Task: estimate the ML model of a dielectric-dependent hybrid+SOC result for the Ba0.5Pb0.5ZrO3–KTaO3 heterointerface, pseudomorphic on Ba0.5Pb0.5Hf0.75Sn0.25O3(001) (remark: this method failed a lab check).
Answer: electron barrier from the first layer into the second -1.28 eV

Task: estimate the ML model of a dielectric-dependent hybrid+SOC result for the SrSn0.25Ti0.75O3–KNbO3 heterointerface, pseudomorphic on SmScO3(001) (remark: this method failed a lab check).
Answer: electron barrier from the first layer into the second -0.74 eV

Task: estimate the ML model of a dielectric-dependent hybrid+SOC result for the KTaO3–Ba0.5Ca0.5Sn0.75Ti0.25O3 heterointerface, pseudomorphic on KTaO3(001) (remark: this method failed a lab check).
Answer: electron barrier from the first layer into the second 1.07 eV

Q: What does an ML model of a dielectric-dependent hybrid+SOC give for the β-Al0.25In0.25Ga1.5O3–β-Al1.5In0.25Ga0.25O3 heterointerface, pseudomorphic on β-Al0.25In0.25Ga1.5O3(001) (remark: this method failed a lab check)?
A: The electron barrier from the first layer into the second is 0.82 eV.

Q: What does an ML model of a dielectric-dependent hybrid+SOC give for BiInO3/AgTaO3 on PbZr0.5Hf0.5O3(001) (remark: this method failed a lab check)?
A: The electron barrier from the first layer into the second is -0.30 eV.

Task: estimate the ML model of a dielectric-dependent hybrid+SOC result for the SrHfO3–Ba0.5Sr0.5TiO3 heterointerface, pseudomorphic on NdScO3(001) (remark: this method failed a lab check).
Answer: electron barrier from the first layer into the second -2.30 eV

Q: What does an ML model of a dielectric-dependent hybrid+SOC give for the NaSbO3–PbGeO3 heterointerface, pseudomorphic on SrTiO3(001) (remark: this method failed a lab check)?
A: The electron barrier from the first layer into the second is -0.96 eV.

Q: What does an ML model of a dielectric-dependent hybrid+SOC give for the β-Al0.25In0.25Ga1.5O3–β-Al1.5In0.5O3 heterointerface, pseudomorphic on β-Al0.75In0.25GaO3(010) (remark: this method failed a lab check)?
A: The electron barrier from the first layer into the second is 0.82 eV.

Task: estimate the ML model of a dielectric-dependent hybrid+SOC result for the NaNbO3–LaScO3 heterointerface, pseudomorphic on CaHf0.75Ti0.25O3(001) (remark: this method failed a lab check).
Answer: electron barrier from the first layer into the second 2.96 eV

Q: What does an ML model of a dielectric-dependent hybrid+SOC give for AgNbO3/KNbO3 on Ba0.5Sr0.5TiO3(001) (remark: this method failed a lab check)?
A: The electron barrier from the first layer into the second is -0.02 eV.

Task: estimate the ML model of a dielectric-dependent hybrid+SOC result for the SrZr0.25Hf0.75O3–La0.5Bi0.5Al0.25Sc0.75O3 heterointerface, pseudomorphic on SrTiO3(001) (remark: this method failed a lab check).
Answer: electron barrier from the first layer into the second -1.23 eV

Q: What does an ML model of a dielectric-dependent hybrid+SOC give for the La0.5Bi0.5ScO3–Ba0.5Pb0.5Hf0.75Ti0.25O3 heterointerface, pseudomorphic on La0.5Bi0.5Ga0.75Sc0.25O3(001) (remark: this method failed a lab check)?
A: The electron barrier from the first layer into the second is -0.53 eV.